Estimates only: a machine-learned model predicted what each named method would give, and no value below is a calculation or measurement. Some random noise has been added.

Checked the surrogate HSE06 pairing energy for neutral pair from neutral constituents (isolated defects minus complex) for Si on O's site next to interstitial C in Cu2O (Pn-3m) and got about 1.5 eV.
As for one H atom in an interstitial position at the plane of contact between Ga (α-gallium) and Si (111) (remark: an idealized interface), the interface segregation energy with surrogate r²SCAN comes out at -0.7 eV.
For the gold–bromine complex (AuGe–BrGe) in germanium, we find the surrogate HSE06 binding energy (positive if they attract) (between neutral defects) to be 1.93 eV.
The surrogate r²SCAN result for the dopant segregation energy (best interface site relative to the semiconductor interior, negative if the interface is preferred) of Ag at an interstitial site at the interface of a-La2O3 on Si (001) (remark: an idealized interface; a learned potential made the glass) is -1.7 eV.
With surrogate r²SCAN, the segregation energy (dopant energy at the best interface site minus that inside the semiconductor) for the C-on-Si substitution at the interface that Si (110) forms with Zr5Ge3 (remark: an idealized interface) is about -1.43 eV.
The surrogate r²SCAN+rVV10 work of separation (relaxed separated slabs minus the joined interface, per unit area, with the impurity on its preferred side) for the Ba (110)/Ta2Si (112) (CuAl2 structure) boundary decorated with 8.4 atoms of B per square nanometre (remark: this method has passed no lab check, and failed one on pairs that react) is 2.34 J/m^2.
